the Cu$_2$C$_2$Te(001) surface (C2/m, no. 12) was studied in ML-r²SCAN, where its work function equals 4.57 eV.